These calculated values have been blurred a little, so none is exact

crystal, symmetry, case, method, remark, result
molybdenite (MoS2), "P6_3/mmc, #194", vacancy–Se defect pair (Va_Mo–Se_S), approximate DFT-HSE06, Se_S–v_Mo(-3) may not be converged, (−3/−2) triple acceptor level above the valence band 1.62 eV
HfZrO4, "Pc, #7", "Al–Al defect pair (Al_Zr–Al_Zr), ordered alloy", approximate DFT-HSE06, -, "E_bind (E_F at the CBM, positive if bound) 0.18 eV"
InGaAs2, "P-4m2, #115", "diffusion of the Se_As-Va_As complex, ordered zinc-blende, doubly positive", approximate DFT-HSE06, "The guest and the vacancy have formal charges of one sign, so they may repel, and be kept together only by the definition", (0 0 1) in-plane migration barrier 2.74 eV
low quartz (SiO2), -, Hf–C defect pair (Hf_Si–C_Si), approximate DFT-HSE06, C_Si–Hf_Si can rearrange into a lower defect, (0/+1) donor level below the conduction band 6.8 eV
monoclinic ZrO2, "P2_1/c, #14", Hf–Cl defect pair (Hf_Zr–Cl_O), approximate DFT-HSE06, -, "E_bind (Cl_O^0 + Hf_Zr^0 → (Cl_O–Hf_Zr)^0, positive if bound) -0.18 eV"
beta-Si3N4, "P6_3/m, #176", Ge–Al defect pair (Ge_Si–Al_Si), approximate DFT-HSE06, Al_Si–Ge_Si(-3) has rearranged away from the named sites; some electrons of Al_Si–Ge_Si(-3) may be the host's own, (−3/−1) transition level above the valence band 5.02 eV
beta-Ga2O3, C2/m, C on O's site next to Mg on Ga's site, approximate DFT-HSE06, -, "E_bind (C_O^+1 + Mg_Ga^-1 → (C_O–Mg_Ga)^0, positive if bound) 0.69 eV"
Ge, "Fd-3m, #227", "Ni hopping between interstitial positions, diamond-cubic, net charge 0", approximate DFT-r2SCAN, -, migration barrier for 3D percolation 0.06 eV